| Compound | Symmetry | Method | Electron effective mass [m0] |
|---|---|---|---|
| Sn2Ca3As4 | #15 | ML-r2SCAN+rVV10 | 0.45 |
| WTi2Ba3O9 | #12 | ML-r2SCAN+U | 0.80 |
| SrRaTeS | #160 | ML-r2SCAN+rVV10 | 0.42 |
| C4H14Na2O9S4 | #7 | ML-r2SCAN+rVV10 | 5.0 |
| Y2DyI2BrF24 | #216 | ML-r2SCAN+rVV10 | 5.8 |
| matlockite-type lead fluorobromide | - | ML-r2SCAN meta-GGA | 0.42 |
| NaAlSi2N4 | #60 | ML-r2SCAN meta-GGA | 0.41 |
| WNa3S2O12 | #5 | ML-r2SCAN+U | 24.3 |
| InNa5Br6 | #12 | ML-r2SCAN+rVV10 | 0.72 |
| WOF3 | #19 | ML-r2SCAN+U | 2.57 |
| ULiKS3 | #63 | ML-r2SCAN+rVV10 | 5.9 |
| C15H15Cl2La2N3O3 | #2 | ML-r2SCAN+rVV10 | 10.5 |
| NaCs3Se2 | #72 | ML-r2SCAN+rVV10 | 0.31 |
| MnBe2Te3 | #156 | ML-r2SCAN+rVV10 | 1.32 |
| Pu2ThO6 | #164 | ML-r2SCAN meta-GGA | 7.1 |
| TlAgCd2S4 | P2221 | ML-r2SCAN+rVV10 | 0.121 |
| K2Nb2Co2WO12 | P1 | ML-r2SCAN+U | 5.3 |
| C10H11BrN4 | P-1 | ML-r2SCAN+rVV10 | 5.9 |
| Ag2Ga10TiBaS19 | #11 | ML-r2SCAN meta-GGA | 4.7 |
| Ti11O18 | #141 | ML-r2SCAN+U | 4.4 |
| SnNa2SrSe4 | #143 | ML-r2SCAN+rVV10 | 0.38 |
| Co2KNaBr8 | #39 | ML-r2SCAN+U+rVV10 | 24.3 |
| BaCa2C2O6F2 | #63 | ML-r2SCAN+rVV10 | 1.57 |
| BaMgGeS4 | P21/m | ML-r2SCAN meta-GGA | 0.80 |
| LiP4N7 | #31 | ML-HSE06 with spin-orbit coupling where it matters, over all directions | 0.97 |
| WCdNa8O10 | #2 | ML-r2SCAN+rVV10 | 3.6 |
| ZnFr4F6 | #167 | ML-r2SCAN meta-GGA | 0.39 |
| AsBrF4 | #63 | ML-r2SCAN meta-GGA | 0.79 |
| TlGeCl3 | #1 | ML-r2SCAN+rVV10 | 0.85 |
| Cu3Zn(OH)6F2 | R-3m | ML-r2SCAN meta-GGA | 13.3 |
| MnEuF4 | #36 | ML-r2SCAN+U | 0.56 |
| Mg14Ge17N32 | #1 | ML-r2SCAN meta-GGA | 0.273 |